# Machine-learning estimates for materials that may not exist

ML-r2SCAN meta-GGA predicts that rhombohedral Cd3Ca5O8 [R-3m, no. 166] has a bulk modulus of 127 GPa.

ML-r2SCAN meta-GGA gives Y2Co6Ge2Te5S9 [P21] a bulk modulus of 59 GPa.